Estimates, from a fitted model

Columns: ML-estimated volume per atom [Å³/atom]; ML-estimated Debye temperature [kelvin]
thulium magnesium hydride (TmMgH), 17.33 328
Ba2As3Sr3ClO12, 16.28 349
MgAu4, 16.79 183
FeCu4BiCaS6, 19.11 261
potassium vanadium tungsten sulfide (KVWS6), 24.2 185
lanthanum magnesium gallium hydride (LaMg2GaH7), 11.19 483
BaSc2S4, 22.8 344
PbZr0.133Ti0.007Pt0.56C0.3O3, 14.10 231